# Values estimated by a neural network for real and hypothetical materials (not simulated directly)

* amorphous Co0.4P0.32Ta0.19Ni0.09 alloy: ML-r2SCAN (remark: a learned potential made the glass) density 9.85 g/cm³
* amorphous Zr46Hf21Si29N4: ML-r2SCAN (remark: a learned potential made the glass) density 7.56 g/cm³
* amorphous Fe0.6B0.35Cu0.05 alloy: ML-r2SCAN (remark: a learned potential made the glass) density 7.10 g/cm³
* amorphous Cr47Sc29Al24 oxide: ML-r2SCAN+rVV10 (remark: a learned potential made the glass) density 4.04 g/cm³
* amorphous Lu44Ti37Si19 oxide: ML-r2SCAN+rVV10 (remark: a learned potential made the glass) density 6.04 g/cm³
* amorphous Sn19Ge5Se76: ML-r2SCAN+rVV10 (remark: a learned potential made the glass) density 4.65 g/cm³
* amorphous silicon scandium oxynitride (Si0.86Sc0.14O0.905N0.683): ML-r2SCAN+rVV10 (remark: a learned potential made the glass) density 2.83 g/cm³
* amorphous Hf56As44 oxide: ML-r2SCAN+rVV10 (remark: a learned potential made the glass) density 6.80 g/cm³
* amorphous Y53Si30Hf17 oxynitride with 13% N: ML-r2SCAN+rVV10 (remark: a learned potential made the glass) density 5.28 g/cm³
* amorphous Fe0.41Co0.4B0.19 alloy: ML-r2SCAN (remark: a learned potential made the glass) density 7.86 g/cm³
* amorphous aluminum oxynitride (AlO0.422N0.719): ML-r2SCAN+rVV10 (remark: a learned potential made the glass) density 3.08 g/cm³
* a-Te0.69Si0.31: ML-r2SCAN+rVV10 (remark: a learned potential made the glass) density 4.43 g/cm³